Surrogate-model predictions

With ML-predicted HSE06, we obtain for a nearest-neighbor Sc$_\text{B}$–P$_\text{N}$ pair in h-BN a complex binding energy for (P$_\text{N}$–Sc$_\text{B}$)$^{0}$ formed from P$_\text{N}^{0}$ + Sc$_\text{B}^{0}$ (positive if bound) of 0.05 eV.

With estimated HSE06, we obtain for Sn on Ga's site next to interstitial Cl in wurtzite GaN (space group P63mc) a complex binding energy for (Sn$_\text{Ga}$–Cl$_\text{i}$)$^{0}$ formed from Sn$_\text{Ga}^{+1}$ + Cl$_\text{i}^{-1}$ (positive if bound) of 0.6 eV.

Calculations on a nearest-neighbor I$_\text{N}$–C$_\text{O}$ pair in Si$_2$N$_2$O (space group #36) with estimated HSE06 (remark: shallow levels aren't counted) yield a transition level ε(+2/+1) measured from the VBM of 1.62 eV.

With surrogate HSE06, we obtain for a nearest-neighbor Si$_\text{O}$–S$_\text{O}$ pair in rutile SnO$_2$ (space group #136) a complex binding energy for (S$_\text{O}$–Si$_\text{O}$)$^{+6}$ formed from S$_\text{O}^{+2}$ + Si$_\text{O}^{+4}$ (positive if bound) of 0.22 eV.

With ML-estimated HSE06, we obtain for P on Al's site next to interstitial Co in alpha-Al2O3 (space group R-3c) a complex binding energy for (P$_\text{Al}$–Co$_\text{i}$)$^{-1}$ formed from P$_\text{Al}^{-2}$ + Co$_\text{i}^{+1}$ (positive if bound) of 2.72 eV.

With estimated HSE06, we obtain for Co on Ge's site next to Ga on Ge's site in diamond-cubic Ge (space group Fd-3m) a complex binding energy for neutral pair from neutral constituents (positive if bound) of 0.24 eV.

Calculations on a nearest-neighbor O$_\text{i}$–P$_\text{Hf}$ pair in m-HfO$_2$ with ML-predicted HSE06 (remark: shallow levels aren't counted) yield a transition level ε(−1/−3) measured from the VBM of 4.48 eV.

Calculations on a nearest-neighbor Ca$_\text{Hf}$–C$_\text{O}$ pair in HfZrO$_4$ (space group #7) (compositionally ordered alloy) with ML-estimated HSE06 (remark: shallow levels aren't counted) yield a transition level ε(−2/−4) measured from the VBM of 3.74 eV.